Task: estimate the ML-HSE result for interstitial Ga in LaGa3O6 [P21/c] (remark: further charges may be stable).
Answer: transition level above valence band (+1/0) 4.76 eV

Task: estimate the ML-r²SCAN+rVV10 with HSE06 band edges result for monolayer α-In2Se3 (octahedral indium down) on an arsenic(01-12) electrode (remark: this method failed a lab check).
Answer: electron barrier -0.33 eV

Task: estimate the ML-r²SCAN+rVV10 result for melt-quenched amorphous As–Sb–S (31 at.% As, 44 at.% Sb and 25 at.% S) (remark: a learned potential made the glass).
Answer: density 5.03 g/cm³

Task: estimate the ML-HSE result for orthorhombic Sc3InGa2Te3S6 [Pnma].
Answer: predicted band gap 1.94 eV

Q: What does ML-HSE06 + spin-orbit coupling give for the silicon/gallium arsenide heterojunction, strained to Ge (001) (remark: this method failed a lab check)?
A: The electron barrier from the first layer into the second is 0.69 eV.

Task: estimate the ML-r²SCAN with HSE06 band edges result for the cadmium sulfide (000-1)–WRh3 interface (remark: this method failed a lab check).
Answer: electron barrier 0.46 eV

Q: What does ML-r²SCAN+U+rVV10 give for monoclinic CoHf2O5 [Cc]?
A: The static dielectric constant is 18.2.

Task: estimate the ML-r²SCAN result for hexagonal CaTcB4 [P6/mmm].
Answer: shear modulus 168 GPa

Task: estimate the ML-r²SCAN+rVV10 result for tetragonal zinc tin phosphide (100)/rhombohedral RbLaO2(10-14) (remark: this method failed a lab check).
Answer: work of separation 0.69 J/m²

Task: estimate the ML-r²SCAN+rVV10 result for the Bi2O3 bilayer (remark: this method failed a lab check).
Answer: work of separation 0.414 J/m²

Q: What does ML-r²SCAN give for hexagonal YNiIr [P63mc]?
A: The plasma frequency is 2.62 eV.

Q: What does ML-r²SCAN give for dilute-limit Bi incorporation in hexagonal zirconium [P63/mmc]?
A: The heat of solution from its element is -0.94 eV.

Q: What does ML-r²SCAN+rVV10 give for tetragonal PdIn15As16 [I-42m]?
A: The bulk modulus is 60 GPa.

Q: What does ML-r²SCAN+rVV10 with HSE06 band edges give for Ni(001) on CaMoO4(001) (scheelite structure)?
A: The electron barrier is 0.74 eV.

Task: estimate the ML-DD-RSH-CAM result for H at an interstitial site (H_i) in orthorhombic Cu2MoO4 [Fddd] (remark: further charges may be stable).
Answer: transition level above valence band (+1/0) 1.45 eV

Task: estimate the ML-r²SCAN+rVV10 result for orthorhombic Rb3SbTe4 (001) [Pnma].
Answer: ionization potential 4.43 eV